{"compound": "melt-quenched amorphous SiO₂-In₂O₃-Ga₂O₃-SnO₂ (molar ratio 67.9:16.7:6.8:8.6)", "method": "ML-r²SCAN+rVV10", "remark": "a learned potential made the glass", "Young's modulus [GPa]": 79}
{"compound": "(332) Zr₄CuSe surface", "space_group": "#124", "method": "ML-DFT-r2SCAN", "work function [eV]": 3.67}
{"compound": "melt-quenched amorphous Ta₂O₅-Al₂O₃-B₂O₃ (molar ratio 52:33:15)", "method": "ML-r²SCAN+rVV10", "remark": "a learned potential made the glass", "Young's modulus [GPa]": 91}
{"compound": "BaSr3Ti4O12", "space_group": "I4mm", "system": "N on O's site", "method": "an ML model of the study of a defect (r²SCAN, against HSE06's band edges, with one trapped carrier's self-interaction removed)", "remark": "further charges may be stable", "defect's formation energy in mid-gap, under the growth that favours it [eV]": 1.91}
{"compound": "Y₃Cu₂Ga₉", "space_group": "#71", "method": "ML-DFT-r2SCAN", "plasma frequency [eV]": 3.96}
{"compound": "Sb", "space_group": "C2/m", "system": "dilute Sn solute", "method": "ML-r²SCAN+rVV10", "heat of solution from its element [eV]": 0.03}
{"compound": "amorphous Ge57Sc30Al13 oxide", "method": "ML-DFT-r2SCAN", "remark": "a learned potential made the glass", "formation energy [eV/atom]": -2.63}
{"compound": "melt-quenched amorphous P₀.₈₄Hf₀.₁₆O₁.₀₁N₀.₉₄", "method": "ML-r²SCAN+rVV10", "remark": "a learned potential made the glass", "formation energy [eV/atom]": -1.75}
{"compound": "Co₄B₃C₅", "space_group": "#190", "method": "ML-DFT-r2SCAN", "resistivity at 300 K [μΩ cm]": 21.8}
{"compound": "(201) Tb₃MoB₇ surface", "space_group": "#12", "method": "ML-DFT-r2SCAN", "work function [eV]": 3.32}
{"compound": "hexagonal yttrium indium oxide", "space_group": "#185", "system": "fluorine on the oxygen site", "method": "ML-r²SCAN with HSE06 band edges", "remark": "further charges may be stable", "transition level above valence band (+1/0) [eV]": 3.49}
{"compound": "c-boron nitride", "system": "carbon on the nitrogen site", "method": "ML-DFT-HSE06", "remark": "further charges may be stable", "transition level above valence band (+1/0) [eV]": 0.17}
{"compound": "amorphous La56Si44 oxynitride with 5% N", "method": "an ML model of a learned potential", "density [g/cm³]": 4.89}
{"compound": "melt-quenched amorphous GeO₂-Ta₂O₅ (molar ratio 99:1)", "method": "ML-DFT-r2SCAN", "remark": "a learned potential made the glass", "formation energy [eV/atom]": -2.12}
{"compound": "Al₂Ge₅O₁₃", "space_group": "#15", "system": "germanium self-interstitial", "method": "ML-DFT-HSE06", "remark": "further charges may be stable", "transition level above valence band (+1/0) [eV]": 4.13}
{"compound": "C26H6F10Cs2", "space_group": "P-1", "method": "ML-r²SCAN+rVV10", "formation energy [eV/atom]": -0.51}